# ML estimates for possibly hypothetical materials

| formula | functional | remark | formation energy [eV atom⁻¹] |
|---|---|---|---|
| amorphous MgO0.4N0.4 | ML-r2SCAN+rVV10 | a learned potential made the glass | -1.56 |
| amorphous Hf39Ag9Ge26Se26 | ML-r2SCAN+rVV10 | a learned potential made the glass | -0.67 |
| amorphous Ni93La7 oxide | ML-r2SCAN+rVV10 | a learned potential made the glass | -1.53 |
| amorphous (SiO2)0.781(WO3)0.15(Al2O3)0.043(P2O5)0.027 | ML-r2SCAN+rVV10 | a learned potential made the glass | -2.79 |
| amorphous Ge14S72Se14 | ML-r2SCAN+rVV10 | a learned potential made the glass | -0.05 |
| amorphous W10As30Se60 (at.%) | ML-r2SCAN+rVV10 | a learned potential made the glass | -0.15 |
| Co71Fe18P11 glass | ML-r2SCAN meta-GGA | a learned potential made the glass | -0.03 |
| Co63Zr14P23 glass | ML-r2SCAN meta-GGA | a learned potential made the glass | -0.38 |